Surrogate-model predictions

[estimated HSE06] 4H-carborundum (P6₃mc, hexagonal), O–Te defect pair (Oᵢ–Te_C) (remark: shallow levels aren't counted): (2+/0) CTL below the CBM = 1.74 eV